ML estimates:

[ML-r²SCAN] Mo4SbH2(111) [No. 55]: γ_surf = 1.73 J m⁻²
[ML-r²SCAN] SiVC2(103) [No. 62]: γ_surf = 1.80 J m⁻²
[ML-r²SCAN] YPd6Sn4 [P-6m2], (20-21) surface: γ_surf = 1.07 J m⁻²
[ML-r²SCAN] La17Sn6VO36(100) [No. 1]: γ_surf = 0.63 J m⁻²
[ML-r2SCAN+rVV10] RbCoGaRuO6(001) [No. 20]: γ_surf = 0.45 J m⁻²
[ML-r²SCAN] MnSnVSe3 [Cmcm], (100) surface: γ_surf = 0.33 J m⁻²
[ML-r²SCAN] Mo2Sb(001) [No. 25]: γ_surf = 1.12 J m⁻²
[ML-r2SCAN+rVV10] Tl2AsBr5(100) [No. 107]: γ_surf = 0.20 J m⁻²
[ML-r²SCAN] Nb2Ru3Ir3(001) [No. 47]: γ_surf = 2.92 J m⁻²
[ML-r²SCAN] KBaScMoO6 [P42/mmc], (112) surface: γ_surf = 1.08 J m⁻²
[ML-r2SCAN+rVV10] NaNb2ZnHg4Te8(100) [No. 29]: γ_surf = 0.29 J m⁻²
[ML-r²SCAN] LiPt5Cu3(01-12) [No. 164]: γ_surf = 1.71 J m⁻²
[ML-r2SCAN+rVV10] CuInSe3(102) [No. 62]: γ_surf = 0.40 J m⁻²
[ML-r2SCAN+rVV10] Mg2CdZn2S5(010) [No. 36]: γ_surf = 0.62 J m⁻²
[ML-r²SCAN] Cs3Pb2F7(001) [No. 139]: γ_surf = 0.09 J m⁻²
[ML-r2SCAN+rVV10] C17H18N2O [P21], (001) surface: γ_surf = 0.10 J m⁻²